compound  symmetry  case  functional  remark  acceptor ionization energy (0/-1) [eV]
cubic N2BaSi  P-43m, no. 215  Ba vacancy (V_Ba)  ML-r2SCAN with HSE06 band edges  further charges may be stable  0.3
monoclinic SrS3O10  P21/c, no. 14  O vacancy (V_O)  ML-DD-RSH-CAM  further charges may be stable  7.2
Sr5MgO6  C2/m  Ni on Mg's site  ML-r2SCAN with HSE06 band edges  further charges may be stable  3.8
monoclinic SnZnAsP  Cc, no. 9  Co atom occupying a Zn lattice site (Co_Zn)  ML-DD-RSH-CAM  further charges may be stable  1.1
SrTi4O9  Pmmn  Ti vacancy  ML-r2SCAN with HSE06 band edges  further charges may be stable  1.8
rhombohedral Ga4HgP4Se  R3m, no. 160  Ge atom occupying a Se lattice site (Ge_Se)  ML-r2SCAN with HSE06 band edges  further charges may be stable  0.8
cubic WMg3O6  Pa-3, no. 205  native Mg interstitial (Mg_i)  ML-r2SCAN with HSE06 band edges  further charges may be stable  4.4
monoclinic Ca3Si8P14  P21/c, no. 14  Ni atom occupying a P lattice site (Ni_P)  ML-r2SCAN with HSE06 band edges  further charges may be stable  0.7